Values estimated by a neural network (not first-principles results).

With ML-HSE06, we obtain for a N vacancy (V<sub>N</sub>) in C<sub>17</sub>H<sub>17</sub>NO<sub>4</sub>Mg in C2 (remark: further charges may be stable) a transition level above valence band (+1/0) of 0.5 eV.